At the ML-DFT (r2SCAN) level, BaInReO6(0001) surface (No. 188) (from the bulk band edges) shows an ionisation energy of 4.42 eV. According to ML-DFT (r2SCAN), Ba2CaWN4(001) surface (No. 59) (from the bulk band edges) has an ionisation energy of 2.31 eV. According to ML-hybrid DFT (HSE06), the (10-13) surface plane of CdAl2S4 (cadmium thioaluminate) (No. 164) (from the bulk band edges) has an ionisation energy of 5.99 eV. According to ML-DFT (r2SCAN), the (010) surface of Ag2Mn3S4 (P2/c) (from the bulk band edges) has an ionisation energy of 5.59 eV.